Calculated results with some random noise added

crystal & symmetry & system & method & transition level below conduction band (0/-1) [eV] \\
\hline
monoclinic HfO2 & P21/c & S on O's site next to Zr on Hf's site & approximate HSE06 & 0.42 \\